A fitted model's guesses for possibly hypothetical materials (not first-principles results)

With an ML model of a dielectric-dependent hybrid with spin–orbit coupling, we obtain for the β-(AlxGa1−x)2O3 (x = 0.75)–β-Al0.5In0.25Ga1.25O3 heterointerface (substrate: β-Al0.75In0.25GaO3(010)) (remark: this method failed a lab check) a barrier height for electrons going from the first layer to the second layer of -1.25 eV. With ML-DFT (r2SCAN), we obtain for Ba2VSe3F2 [Pnma] (at 300 K) an isotope-pure lattice thermal conductivity (LTC) of 1.82 W m-1 K-1. With ML-DFT (r2SCAN), we obtain for HfTi7Au2N3 [P1] a plasma energy of 2.13 eV. With ML-hybrid DFT (HSE06), we obtain for Rb2SnS2 [P-3, trigonal] a predicted band gap of 2.43 eV. With ML-DFT (r2SCAN), we obtain for the (111) surface of NaTlMg6S8 [Fm-3m] an ionization energy of 4.87 eV. Calculations on TaMoN(001) (P4/nmm)/Al2O3(100) (C2/m) with ML-r2SCAN+rVV10 with HSE06 band edges (remark: this method failed a lab check) yield an n-type Schottky barrier of 1.27 eV. Calculations on CaHg4F12 [I4/mmm, tetragonal] with ML-DFT (r2SCAN) yield a formation energy per atom of -1.84 eV/atom. Calculations on amorphous Sn50Zn40Al10 oxide with ML-DFT (r2SCAN) (remark: a learned potential made the glass) yield a static relative permittivity of 14.0. Calculations on GdCoC2 [Amm2] with ML-r2SCAN, quasi-harmonic to first order yield a r2SCAN-calculated average linear thermal expansivity at T = 300 K of 7.2 ppm/°C. With ML-HSE06 on a learned potential's paths, we obtain for La diffusion via vacancies in LaYO3 [Pnma, orthorhombic] (ion charge: 3, path: the easiest) a migration energy barrier of 3.08 eV. Calculations on K2Se [Fm-3m, cubic] with ML-hybrid DFT (HSE06) yield an optical dielectric constant of 3.05. With ML-r2SCAN+rVV10 with HSE06 band edges, we obtain for the O(Te) defect in LaPSe3Te [P-1, triclinic] (optimal growth conditions for forming the defect) (remark: further charges may be stable) an energy of defect formation with the Fermi level at the gap centre of 1.11 eV. With ML-r2SCAN+rVV10, we obtain for HfZrO4(101) (P-1) [baddeleyite (-101)] grown on BaAgP(0001) (P6_3/mmc), coincidence cell 2 (remark: this method failed a lab check) an interface separation energy of 0.66 J m⁻². Calculations on RaHfO3 [P4mm, tetragonal] with ML-DFT (r2SCAN) yield an optical dielectric constant of 4.35. With ML-DFT (r2SCAN), we obtain for the titanium–niobium anti-site defect pair in Sc2Ti15Nb3C20 [R3, rhombohedral] (charge: 0) an antisite pair formation energy (nearby sites) of -0.25 eV. Calculations on Sc20Al45Cu9Au6 (101) [P4/mmm, tetragonal] with ML-DFT (r2SCAN) yield a r2SCAN E_ad(H2O) of -0.96 eV. Calculations on (B2O3)0.198(TeO2)0.383(ZrO2)0.216(SnO2)0.204 glass with ML-r2SCAN+rVV10 (remark: a learned potential made the glass) yield a formation energy relative to the pure elements of -2.11 eV/atom. With ML-DFT (r2SCAN), we obtain for La18In2Ga4Co3 (210) [P4/m, tetragonal] a surface formation energy of 0.87 J m⁻². Calculations on SmCoGeO5 [C2, monoclinic] with ML-TASK (remark: 4f levels left out) yield a predicted band gap of 1.01 eV. Calculations on Sc3AlTe6 [R3, rhombohedral] with ML-hybrid DFT (HSE06) yield a predicted band gap of 1.01 eV. With ML-r2SCAN+rVV10, we obtain for Cu2ZnGeTe4(001) (I-4) grown on MoB(001) (I4_1/amd) (remark: this method failed a lab check) an interface separation energy of 1.75 J m⁻². Calculations on CuBiCl3F3 [C2, monoclinic] with ML-r2SCAN+rVV10 yield a predicted band gap of 0.58 eV. With ML-r2SCAN+rVV10, we obtain for Pd(111) on Pd2Si(10−11) (Fe2P structure) (remark: this method failed a lab check) a work of interfacial separation per unit area of 3.25 J m⁻². Calculations on Ba8IrPd2Sc [P-4m2, tetragonal] with ML-DFT (r2SCAN) yield a plasma energy of 1.63 eV.